# Surrogate-model predictions for possibly hypothetical materials (not simulated directly)

Compound & Space group & System & Theory & Remark & Result \\
\hline
β-Al0.5In0.5GaO3/β-Sc0.75Lu0.25GaO3 on β-Ga2O3(010) & - & - & an ML model of a dielectric-dependent hybrid + SOC & this method failed a lab check & conduction band offset (second layer relative to the first layer) 1.2 eV \\
BaCuScTe$_{2}$Se & Cmcm, #63 & Dy substituting for Cu & ML-hybrid DFT (HSE06) & further charges may be stable; 4f levels left out & (0/+) thermodynamic transition level above the valence band edge 1.0 eV \\
NaZn2InTe4 & I-42m & - & ML-r²SCAN+rVV10 & - & estimated band gap Eg 1.4 eV \\
Fm-3m BaSe(100) on Pm-3m CsCl(110) & - & - & ML-r²SCAN+rVV10 & this method failed a lab check & work of separation (WoS) 0.4 J/m² \\
SrAs2O4 & C2/m & interstitial O & ML-hybrid DFT (HSE06) & further charges may be stable & (-/0) thermodynamic transition level above the valence band edge 2.4 eV \\
amorphous Ba71H21N8 at 1.470 g/cm³ & - & - & ML-r²SCAN+rVV10 & a learned potential made the glass & E_form -0.4 eV per atom \\
monolayer GaS on TaC(100) & - & - & ML-r²SCAN+rVV10 with HSE06 band edges & this method failed a lab check & φBn 0.3 eV \\
AgCa2InS4 & I-42m & Ni on Ag's site, in the growth that favours it most & ML-r²SCAN with HSE06 band edges & further charges may be stable & midgap formation energy 0.7 eV \\
Ni7Ga2O10 & P21/m & - & ML-r²SCAN+U & - & mh* 2.9 mₑ \\
Ba₂PdGe (barium palladium germanide) & P2₁/m, #11 & - & ML-DFT (r2SCAN) & - & plasma energy ħω_p 1.2 eV \\
Mg16U4S3N16O & I4/m & - & ML-DFT (r2SCAN) & - & mh* 2.3 mₑ \\
Ba₇Mg₃Ta₇Nb₈O₄₇ & P3, #143 & - & ML-hybrid DFT (HSE06) & - & estimated band gap Eg 0.1 eV \\